Estimates for ideal, clean interfaces

Fm-3m TaN(100) on Fd-3m LiZn(111) by surrogate r²SCAN+rVV10 -> W_sep 1.5 J m⁻²
cubic diiridium phosphide (111) grown on tetragonal Ba2ZrS4(001) by surrogate r²SCAN+rVV10 (remark: this method failed a lab check: work of separation) -> W_sep 1.4 J m⁻²
hexagonal osmium(0001) grown on hexagonal cadmium sulfide (11-20) by surrogate r²SCAN+rVV10 (remark: this method failed a lab check: work of separation) -> W_sep 1.8 J m⁻²
cubic sodium(110) grown on monoclinic manganese phosphorus trisulfide (001) by surrogate r²SCAN+rVV10 (remark: this method failed a lab check: work of separation) -> W_sep 0.7 J m⁻²
monoclinic strontium metaniobate (011) grown on tetragonal strontium disulfide (100) by surrogate r²SCAN+rVV10 -> W_sep 0.9 J m⁻²
monoclinic tantalum oxynitride (100) grown on orthorhombic indium phosphate (011) by surrogate r²SCAN+rVV10 -> W_sep 1.7 J m⁻²
monoclinic Sr2Ru3O10(10-1) grown on hexagonal molybdenum monocarbide (10-10) by surrogate r²SCAN+rVV10 -> W_sep 2.6 J m⁻²
Fd-3m LaNi2(110) on P-3m1 Ni2In3(01-11) by surrogate r²SCAN+rVV10 -> W_sep 2.3 J m⁻²
cubic SiGe(110) grown on tetragonal Na2HgO2(001) by surrogate r²SCAN+rVV10 -> W_sep 0.3 J m⁻²
cubic YRh2(110) grown on hexagonal ruthenium(0001) by surrogate r²SCAN+rVV10 -> W_sep 3.9 J m⁻²
cubic neodymium antimonide (100) grown on orthorhombic Nb5B6(010) by surrogate r²SCAN+rVV10 -> W_sep 2.7 J m⁻²
P4/nmm NdSF(001) on I-4 Cu2ZnSnSe4(001) by surrogate r²SCAN+rVV10 -> W_sep 0.9 J m⁻²
hexagonal sodium arsenide (0001) grown on cubic gallium nitride (110) by surrogate r²SCAN+rVV10 -> W_sep 1.2 J m⁻²
hexagonal Pt2Ge(11-21) grown on tetragonal CoPt(100) by surrogate r²SCAN+rVV10 -> W_sep 3.7 J m⁻²
orthorhombic chrome carbide (101) grown on cubic sodium(100) by surrogate r²SCAN+rVV10 -> W_sep 1.2 J m⁻²
orthorhombic palladium monosilicide (111) grown on trigonal platinum diselenide (0001) by surrogate r²SCAN+rVV10 -> W_sep 0.9 J m⁻²